# Machine-learning estimates for known or invented materials (not first-principles results)

## Ba3SrCa2O6 (C2/m)
ML-r2SCAN+rVV10 and r2SCAN results
polaronic binding energy of a hole: 252 meV

## Be15O16Zn (P-4m2)
ML-r2SCAN results
polaronic binding energy of a hole: 384 meV

## C14H16S4 (P-1)
ML-r2SCAN results
polaronic binding energy of a hole: 59 meV

## SnNbF6 (I4/m)
ML-r2SCAN+rVV10 and r2SCAN results
polaronic binding energy of a hole: 326 meV

## InO10Sb5Sn (P-1)
ML-r2SCAN results
polaronic binding energy of a hole: 189 meV

## Al3FeO16Sb4 (P21/c)
ML-r2SCAN results
polaronic binding energy of a hole: 263 meV

## CdC2O2N2H6Br2 (P-1)
ML-r2SCAN+rVV10 and r2SCAN results
polaronic binding energy of a hole: 183 meV

## RbAgPuSe3 (P1)
ML-r2SCAN+rVV10 and r2SCAN results
polaronic binding energy of a hole: 35 meV

## AlBaLaO4 (I4mm)
ML-r2SCAN results
polaronic binding energy of a hole: 283 meV

## BaF2Li2S2Sr (P4mm)
ML-r2SCAN results
polaronic binding energy of a hole: 199 meV

## Br12Nb3Pu2S6 (P-1)
ML-r2SCAN+rVV10 and r2SCAN results
polaronic binding energy of a hole: 51 meV

## F2NbSe2 (P-1)
ML-r2SCAN+rVV10 and r2SCAN results
polaronic binding energy of a hole: 90 meV